Estimates for ideal, clean interfaces

Ti2GaN(0001) on a Bi2O2Te(103) substrate was studied in surrogate r2SCAN+rVV10 (remark: this method failed a lab check: work of separation), where its work of separation equals 3.65 J/m².